Neural-network predictions for real and hypothetical materials (not simulated directly)

Within ML-r²SCAN+rVV10 with HSE06 band edges, a substitutional lanthanum impurity at the manganese site in Tb7MnBr12 (space group R-3, No. 148) (remark: further charges may be stable; 4f levels left out) is found to have a trap level E_t − E_v (+1/0) of 0.52 eV.

Within ML-DFT-r2SCAN, CoZn2In (space group P-421m, No. 113) is found to have a G-modulus of 46.9 GPa.

Within ML-r²SCAN+rVV10, the La3GaSe6(100) surface (space group Cmc21, No. 36) is found to have a surface formation energy of 0.70 J/m2.

Ba2La2O5 (space group Cmce, No. 64) was studied in ML-DFT-HSE06, where its ΔH_f equals -3.08 eV atom⁻¹.

Within ML-r²SCAN+rVV10, a Pb (111) contact to 1L-BiOCl is found to have a W_ad (unrelaxed) of 0.29 J/m2.

Within ML-DFT-HSE06, Li on Mg's site in Ba2MgWO6 (space group Fm-3m) (remark: further charges may be stable) is found to have a trap level E_t − E_v (0/-1) of 0.58 eV.

Within ML-DFT-r2SCAN, the Mn4Co2GeSi(100) surface (space group P-4m2, No. 115) is found to have a work function φ of 4.51 eV.

the Bi2O3 (010)/Tl (0001) interface was studied in ML-r²SCAN+rVV10 (remark: this method failed a lab check), where its W_sep equals 0.40 J/m2.

Within ML-r²SCAN with HSE06 band edges, the YB12/Si (111) interface (remark: this method failed a lab check) is found to have a Φ_Bn of 0.46 eV.

amorphous Zr82Al14Sc4 oxynitride with 20% N was studied in ML-r²SCAN with HSE06's shift (remark: a learned potential made the glass; this method failed a lab check), where its predicted optical band gap (Tauc) equals 3.72 eV.

Within ML-DFT-r2SCAN, BaZnAs2O5 (space group Cmcm, No. 63) is found to have an ε_s of 9.8.

AuV deposited on a-HfO2 was studied in ML-DFT-r2SCAN (remark: a learned potential made the glass), where its W_sep (unrelaxed) equals 1.92 J/m2.